* (101)-oriented Al2 C1 Te1 surface (I4̄2d): an ML model of the study of adsorption in HSE06+D4 (starting from r2SCAN's structures) E_ads(H) from HSE06+D4 -1.65 eV
* (0001)-oriented Mg2 Ni1 P4 Zn3 surface (P3̄m1): ML-r2SCAN DFT-r2SCAN adsorption energy of atomic carbon 3.86 eV